Surrogate-model predictions

surrogate HSE06 gives interstitial Mn as a nearest neighbour of a single W atom replacing Hf in monoclinic HfO2 (remark: shallow levels aren't counted) a -2/-3 ionization level above the VBM of 5.36 eV. ML-predicted HSE06 gives the Cl_O-Mo_Ga pair in monoclinic Ga2O3 (remark: shallow levels aren't counted) a position of the +2/+1 level above the VBM of 2.57 eV. ML-estimated HSE06 predicts that a nearest-neighbor pair of an extra, interstitial Ni atom and C on the O site in bixbyite Y2O3 (remark: shallow levels aren't counted) has a transition level above valence band (+1/0) of 3.03 eV. estimated HSE06 gives the N_O-Cu_i pair in rutile SnO2 [P42/mnm] (remark: shallow levels aren't counted) a thermodynamic charge transition level (+6/+4) from the valence band of 0.11 eV. ML-estimated HSE06 predicts that Si on C's site next to interstitial Cu in C [Fd-3m] (remark: shallow levels aren't counted) has a ε(0/-1) above the valence band maximum of 4.2 eV. surrogate HSE06 gives one Cu atom in an interstitial position next to Cr at an interstitial site in c-Si (remark: shallow levels aren't counted) a position of the +1/0 level above the VBM of 1.07 eV. ML-estimated HSE06 gives tungsten at a gallium site paired with a cobalt atom at an interstitial site in alpha-GaN (remark: shallow levels aren't counted) a ε(+3/+2) referenced to the valence band edge of 1.19 eV. ML-HSE06 predicts that the Ge_Si-N_O complex in zircon, ZrSiO4 (remark: shallow levels aren't counted) has a thermodynamic +5/+4 level above the valence band of 0.8 eV. ML-HSE06 gives the Fe-on-Al substitution next to the Al monovacancy in wurtzite AlN [P63mc] (remark: shallow levels aren't counted) a transition level above valence band (-3/-4) of 5.04 eV. ML-predicted HSE06 predicts that Mg on In's site next to interstitial F in InGaZnO4 [P2/m] (an ordered alloy) (remark: shallow levels aren't counted) has a thermodynamic 0/-1 level above the valence band of 0.96 eV. ML-HSE06 predicts that Ca on Si's site next to a vacancy of Si in β-Si3N4 (remark: shallow levels aren't counted) has a E(0/-1) − E_VBM of 1.74 eV. estimated HSE06 predicts that the nearest-neighbour pair of Al at a site normally held by Si and the V_Si defect in α-quartz SiO2 (remark: shallow levels aren't counted) has a (0/-1) level measured from the valence band maximum of 2.16 eV. ML-estimated HSE06 predicts that the Sn_Si-Ni_i complex in 4H-SiC [P63mc] (remark: shallow levels aren't counted) has a 0/-1 level, VBM-referenced of 2.95 eV. ML-predicted HSE06 predicts that substitutional Ag on the B sublattice next to substitutional C on the N sublattice in c-BN (remark: shallow levels aren't counted) has a transition level above valence band (-2/-3) of 4.19 eV. surrogate HSE06 gives the N_O-Ta_Hf pair in HfSiO4 [I41/amd] (remark: shallow levels aren't counted) a (+3/+2) level measured from the valence band maximum of 0.62 eV. estimated HSE06 gives the 1NN complex of B substituting for Zn with one C atom in place of a host Se atom in zinc-blende ZnSe (remark: shallow levels aren't counted) a E(+1/0) − E_VBM of 0.19 eV.